{"compound": "BaAl3Ge2", "space_group": "P31m", "method": "ML-r²SCAN", "cohesive energy Ec [eV per atom]": 3.69}